AlAs0.5P0.5/Al0.5Ga0.5As on a (110) InP substrate | ML-HSE06 + spin-orbit coupling (remark: this method failed a lab check) | conduction-band offset (second layer minus the first layer) 0.11 eV
MnCu5HgTe2S5 (space group I-4, no. 82) | ML-HSE06 | predicted band gap 0.00 eV
stannite-type Cu2CdSnTe4, N on the Te site | ML-HSE06 (remark: further charges may be stable) | E(0/-) - E_VBM 0.03 eV
Zn3IrO2(BO3)2 (space group P21/m) | ML-HSE06 | predicted band gap 1.64 eV